Machine-learned estimates follow: all values approximate what the named method would give, and none is a calculation or measurement. Some random noise has been added.

For the minimum segregation energy (interface minus semiconductor interior, at the most favourable site) for a single Fe interstitial at the junction of Re$_2$P and silicon(100) (remark: an idealized interface), the ML-r²SCAN value is -2.4 eV.
Applied to Be on Ga's site next to Ta on Ga's site in zinc-blende GaSb (F-43m), ML-HSE06 gives the Eb for neutral pair from neutral constituents (positive if bound) as about 0.7 eV.
Note on platinum(001) on rutile-type ruthenium dioxide (100) with 13.2 atoms of Cl per square nanometre trapped beneath the film (remark: not checked against measurements): work of separation with ML-r²SCAN is about 1.1 J m⁻².
The ML-r²SCAN number for the segregation energy (best interface site versus semiconductor bulk, negative values favour pile-up) of an interstitial Ta atom where IrGe meets silicon(111) (remark: an idealized interface) is -2.6 eV.
The ML-HSE06 association energy (energy released on pairing) for neutral defects for the vacancy–boron complex (Va_O–B_i) in ferroelectric orthorhombic hafnium oxide is about 1.0 eV.
The short answer is that the ML-r²SCAN segregation energy (minimum dopant energy over interface sites minus its energy within the semiconductor) for P on a host lattice site at an interface site in the YGe (CrB type)/silicon(111) stack (remark: an idealized interface) is -1.4 eV.
At the ML-HSE06 level, the trapping energy (energy released when the neutral cluster binds one more neutral interstitial) for Si (silicon) containing Co at an interstitial site attached to the vacancy-centred GaV cluster is 3.83 eV.
